These calculated values have been blurred a little, so none is exact

polar orthorhombic HfO2, complex of fluorine substituting for oxygen and a missing oxygen atom
functional: approximate HSE06
pair binding energy (F_O(-1) + v_O(-2) → F_O–v_O(-3)): 1.51 eV

wurtzite GaN in P63mc, 1NN complex of a single Si atom replacing Ga with a single Ga vacancy
functional: approximate HSE06
complex binding energy, Si_Ga(+1) + v_Ga(-2) → Si_Ga–v_Ga(-1): 1.33 eV